crystal; space group; method; ε(0)
TlZr(HPO3)2; Cmc21; ML-r2SCAN+U and HSE06; 10.4
Tl3VSe2S2; Fmm2; ML-r2SCAN and r2SCAN+rVV10; 20.7
SnAs2O6; C2/m, #12; ML-r2SCAN+U and HSE06; 21.3
Na3Ir(NO2)6; C2/m, #12; ML-DFT (r2SCAN); 5.52
Ra2CuTeO6; P-1; ML-r2SCAN and HSE06; 16.0
Sr2CaAl2As4; C2/m, #12; ML-r2SCAN and r2SCAN+rVV10; 16.4
CsAl3In3SbTe17; R-3m, #166; ML-r2SCAN and r2SCAN+rVV10; 20.9
B3Si6N11; P4bm; ML-DFT (r2SCAN); 7.0
Ba7Hf(LuO3)6; R-3, #148; ML-DFT (r2SCAN); 23.7
K2TlAsSe3; Cc, #9; ML-r2SCAN and r2SCAN+rVV10; 10.9
Ga5SbAs4; Cmc2_1, #36; ML-DFT (r2SCAN); 14.3
KGaSe2; I4/mcm, #140; ML-r2SCAN and r2SCAN+rVV10; 8.4
Mg4Be3Zn6CdHg2Te16; I-42m, #121; ML-HSEsol; 10.0
CsCeAuSe3; I-42m, #121; ML-r2SCAN and r2SCAN+rVV10; 17.0
SrCa5Te2O12; R3, #146; ML-hybrid DFT (HSE06); 12.1
AlSCl; Pmmn, #59; ML-r2SCAN+U+rVV10 and HSE06; 7.6
Ca2GeTe3Se; Cc, #9; ML-r2SCAN and r2SCAN+rVV10; 13.0
BaAgBF6; C2, #5; ML-DFT (r2SCAN); 6.9
Sr6Sc3Al3Si2S4O15; Cmc21; ML-DFT (r2SCAN); 12.3
SnTa2O6; P-31m, #162; ML-r2SCAN+U and HSE06; 55.2
Ra3Si6O12N2; P-3, #147; ML-DFT (r2SCAN); 9.2
BaH4P2O6; P4/mbm; ML-r2SCAN and r2SCAN+rVV10; 6.04
CsGeI3; Pnma; ML-r2SCAN and r2SCAN+rVV10; 20.3
RbTmCoS3; Cmcm, #63; ML-r2SCAN+rVV10 and HSE06; 10.2
Ba2SnSb2; Cmc2_1, #36; ML-r2SCAN and r2SCAN+rVV10; 19.6
SrLa2O4; I-42d; ML-DFT (r2SCAN); 30.7
Mg3TiO5; Cmcm; ML-r2SCAN, with HSE06's ε∞; 26.1
Li2HfTeO6; R-3, #148; ML-DFT (r2SCAN); 18.7
SrSnSe2; P2_1/m, #11; ML-r2SCAN+rVV10, with PBEsol+U's ε∞; 45.4
Ge2Se3S; Pbam, #55; ML-DFT (r2SCAN); 7.7
YV2Ga3S8O3; Imm2; ML-DFT (r2SCAN); 12.9
BiP; F-43m, #216; ML-DFT (r2SCAN); 35.4